Machine-learning estimates, not calculations

sinoite (disilicon dinitride oxide), fluorine–zinc defect pair (Fᵢ–Zn(Si))
functional: surrogate HSE06
remark: shallow levels aren't counted
ε(+/0) − Ev: 0.33 eV

h-boron nitride (P6₃/mmc, hexagonal), copper–vacancy defect pair (Cuᵢ–V(N))
functional: ML-estimated HSE06
remark: shallow levels aren't counted
ε(2+/+) − Ev: 1.35 eV

α-gallium mononitride, nitrogen–sodium defect pair (Nᵢ–Na(Ga))
functional: surrogate HSE06
remark: shallow levels aren't counted
ε(0/-) − Ev: 1.48 eV

diamond cubic elemental silicon (Fd3̄m, cubic), iron–silver defect pair (Feᵢ–Ag(Si))
functional: ML-HSE06
remark: shallow levels aren't counted
ε(0/-) − Ev: 0.71 eV

rutile germanium(IV) oxide (P4₂/mnm, tetragonal), molybdenum–fluorine defect pair (Mo(Ge)–F(O))
functional: ML-HSE06
remark: shallow levels aren't counted
ε(3+/2+) − Ev: 1.8 eV

wurtzite aluminium nitride, zirconium–manganese defect pair (Zr(Al)–Mn(Al))
functional: ML-HSE06
remark: shallow levels aren't counted
ε(2+/+) − Ev: 0.77 eV

beta-gallium sesquioxide (C2/m, monoclinic), nitrogen–hydrogen defect pair (Nᵢ–Hᵢ)
functional: surrogate HSE06
remark: shallow levels aren't counted
ε(3+/2+) − Ev: 0.88 eV

rhombohedral perovskite lanthanum aluminium oxide, nickel–tungsten defect pair (Niᵢ–W(La))
functional: surrogate HSE06
remark: shallow levels aren't counted
ε(5+/4+) − Ev: 1.79 eV

2H-tungsten(IV) selenide, nitrogen–barium defect pair (N(Se)–Ba(W))
functional: ML-predicted HSE06
remark: shallow levels aren't counted
ε(2-/3-) − Ev: 1.36 eV

alpha-quartz silicon(IV) oxide (P3₂21, trigonal), sulfur–arsenic defect pair (S(O)–As(O))
functional: surrogate HSE06
remark: shallow levels aren't counted
ε(0/-) − Ev: 4.19 eV

rutile SnO2 (P42/mnm), Al on Sn's site next to interstitial Na
functional: ML-estimated HSE06
remark: shallow levels aren't counted
ε(+/0) − Ev: 0.37 eV

monoclinic hafnium(IV) oxide (P2₁/c, monoclinic), iron–tantalum defect pair (Feᵢ–Ta(Hf))
functional: ML-HSE06
remark: shallow levels aren't counted
ε(4+/3+) − Ev: 1.53 eV

cubic yttrium sesquioxide, hydrogen–phosphorus defect pair (Hᵢ–P(Y))
functional: ML-estimated HSE06
remark: shallow levels aren't counted
ε(+/-) − Ev: 4.18 eV

HfZrO4 (Pc), La on Hf's site next to interstitial Be, an ordered alloy
functional: ML-HSE06
remark: shallow levels aren't counted
ε(2+/+) − Ev: 0.48 eV

B1 magnesium monoxide, sulfur–boron defect pair (S(O)–B(Mg))
functional: estimated HSE06
remark: shallow levels aren't counted
ε(0/-) − Ev: 5.99 eV

alpha-aluminum(III) oxide, beryllium–phosphorus defect pair (Beᵢ–P(Al))
functional: ML-HSE06
remark: shallow levels aren't counted
ε(2+/0) − Ev: 4.97 eV

ZrSiO4 (I41/amd), Be on Zr's site next to Ta on Si's site
functional: ML-estimated HSE06
remark: shallow levels aren't counted
ε(+/0) − Ev: 0.93 eV

cubic boron monoarsenide (F4̄3m, cubic), yttrium–sulfur defect pair (Y(B)–S(As))
functional: estimated HSE06
remark: shallow levels aren't counted
ε(+/-) − Ev: 1.64 eV

monoclinic ZrO2 (P21/c), Ti on Zr's site next to W on Zr's site
functional: surrogate HSE06
remark: shallow levels aren't counted
ε(2+/+) − Ev: 3.04 eV

cubic scandium sesquioxide (Ia3̄, cubic), lanthanum–beryllium defect pair (La(Sc)–Be(Sc))
functional: ML-estimated HSE06
remark: shallow levels aren't counted
ε(+/0) − Ev: 1.11 eV

zinc-blende indium monophosphide, nitrogen–fluorine defect pair (N(P)–F(P))
functional: surrogate HSE06
remark: shallow levels aren't counted
ε(2+/+) − Ev: 0.85 eV

CuAu-type In₀.₅Ga₀.₅As, beryllium–tellurium defect pair (Beᵢ–Te(As)), chemically ordered alloy
functional: ML-HSE06
remark: shallow levels aren't counted
ε(3+/+) − Ev: 0.4 eV

bixbyite diindium trioxide, nitrogen–arsenic defect pair (N(O)–As(O))
functional: ML-HSE06
remark: shallow levels aren't counted
ε(4+/2+) − Ev: 1.6 eV

hexagonal lanthanum sesquioxide (P3̄m1, trigonal), phosphorus–manganese defect pair (P(O)–Mn(La))
functional: ML-estimated HSE06
remark: shallow levels aren't counted
ε(7+/5+) − Ev: 1.34 eV

3C-carborundum (F4̄3m, cubic), nitrogen–tin defect pair (Nᵢ–Sn(C))
functional: ML-HSE06
remark: shallow levels aren't counted
ε(0/-) − Ev: 1.81 eV

CaF2 (Fm-3m), B on Ca's site next to interstitial Cr
functional: ML-estimated HSE06
remark: shallow levels aren't counted
ε(4+/3+) − Ev: 1.76 eV

cuprite red copper oxide, indium–carbon defect pair (In(Cu)–C(O))
functional: ML-predicted HSE06
remark: shallow levels aren't counted
ε(0/-) − Ev: 1.48 eV

hafnium(IV) silicate (I4₁/amd, tetragonal), vacancy–scandium defect pair (V(Hf)–Sc(Si))
functional: ML-HSE06
remark: shallow levels aren't counted
ε(2-/3-) − Ev: 2.21 eV

beta-trisilicon tetranitride, zirconium–tellurium defect pair (Zr(Si)–Te(N))
functional: ML-predicted HSE06
remark: shallow levels aren't counted
ε(2+/+) − Ev: 0.7 eV

zinc-blende ZnS (F4̄3m, cubic), nickel–potassium defect pair (Niᵢ–Kᵢ)
functional: surrogate HSE06
remark: shallow levels aren't counted
ε(2+/+) − Ev: 0.97 eV

molybdenite (moly disulfide) (P6₃/mmc, hexagonal), lithium–vacancy defect pair (Liᵢ–V(Mo))
functional: estimated HSE06
remark: shallow levels aren't counted
ε(0/-) − Ev: 0.3 eV

indium gallium zinc oxide (P2/m, monoclinic), potassium–iron defect pair (K(Ga)–Fe(Ga)), chemically ordered alloy
functional: surrogate HSE06
remark: shallow levels aren't counted
ε(+/0) − Ev: 0.51 eV